Surrogate-model predictions

CuAu-I ordered InGaAs2 in P-4m2, interstitial O next to interstitial vanadium (V, which isn't a vacancy), an ordered alloy by ML-DFT-HSE06 (remark: shallow levels aren't counted) → (2+/1+) charge transition level below the CBM 0.37 eV
3C-SiC in F-43m, complex of iron at a carbon site and an extra, interstitial chlorine atom by ML-estimated HSE06 (remark: shallow levels aren't counted) → ε(+2/+1) measured down from the conduction band edge 1.65 eV
silicon, Co_i-Ni_i complex by ML-estimated HSE06 (remark: shallow levels aren't counted) → transition level below conduction band (+1/0) 0.12 eV
CaF2 in Fm-3m, Se_F-F_i complex by ML-estimated HSE06 (remark: shallow levels aren't counted) → transition level below conduction band (+3/+2) 8.81 eV
ZB InP, one Na atom in place of a host In atom as a nearest neighbour of Sr substituting for In by ML-estimated HSE06 (remark: shallow levels aren't counted) → distance of the +1/0 level below the conduction band 1.16 eV
Si2N2O in Cmc21, interstitial Cu atom directly beside substitutional F on the N site by ML-predicted HSE06 (remark: shallow levels aren't counted) → E_C − ε(-1/-3) 0.24 eV
polar orthorhombic HfO2, F_O substitutional defect adjacent to a single Cr interstitial by estimated HSE06 (remark: shallow levels aren't counted) → +3/+2 level below the conduction band minimum 3.25 eV
rutile SnO2, interstitial C next to interstitial H by surrogate HSE06 (remark: shallow levels aren't counted) → charge transition level (+5/+3) below the conduction band minimum 1.54 eV
cubic BAs in F-43m, In on the B site paired with a Fe_i interstitial by ML-predicted HSE06 (remark: shallow levels aren't counted) → +2/+1 level below the conduction band minimum 1.73 eV
zinc-blende GaP in F-43m, nearest-neighbour pair of a single Y atom replacing Ga and F on the P sublattice by ML-predicted HSE06 (remark: shallow levels aren't counted) → transition level below conduction band (+1/0) 1.21 eV
HfZrO4 in Pc, nearest-neighbor pair of Si on the Hf site and Ca substituting for Zr, an ordered alloy by ML-estimated HSE06 (remark: shallow levels aren't counted) → distance of the -2/-4 level below the conduction band 0.23 eV
zinc-blende ZnS, Hf on the Zn site paired with an extra, interstitial Be atom by estimated HSE06 (remark: shallow levels aren't counted) → CBM-referenced depth of ε(+2/+1) 0.88 eV